In<sub>2</sub>TaSi [Cmcm] by ML-DFT-r2SCAN → ε″ (interband, 2 eV) 28.1
HoMgSi<sub>2</sub>Ir<sub>4</sub> [R3] by ML-DFT-r2SCAN → ε″ (interband, 2 eV) 19.3
HfPt2 [P63/mmc] by ML-DFT-r2SCAN → ε″ (interband, 2 eV) 18.8
Ti<sub>3</sub>RuAu [Cmcm] by ML-DFT-r2SCAN → ε″ (interband, 2 eV) 25.4
La3Ag4Au2Ge2 [Immm] by ML-DFT-r2SCAN → ε″ (interband, 2 eV) 13.6
terbium ruthenium silicide (TbRu2Si2) [P212121, no. 19] by ML-DFT-r2SCAN → ε″ (interband, 2 eV) 18.1
Sr3Au2As4 [C2/m] by ML-r2SCAN+rVV10 → ε″ (interband, 2 eV) 12.7
Nb<sub>9</sub>Bi<sub>3</sub>N<sub>2</sub> [P-3m1] by ML-r2SCAN+rVV10 → ε″ (interband, 2 eV) 24.6
Ca3Ag2Si [Fmm2] by ML-DFT-r2SCAN → ε″ (interband, 2 eV) 12.8
TiGa<sub>5</sub>MoW<sub>8</sub> [I4/mmm] by ML-DFT-r2SCAN → ε″ (interband, 2 eV) 26.2
SrYIn [Cmcm] by ML-DFT-r2SCAN → ε″ (interband, 2 eV) 14.2
Sr3Cu2Zr4 [Imm2] by ML-DFT-r2SCAN → ε″ (interband, 2 eV) 16.9